Within ML-r2SCAN on a learned potential's paths, Zn migration by the interstitial mechanism in HfThZn2In [Amm2] (path: the easiest) is found to have a diffusion energy barrier of 0.27 eV.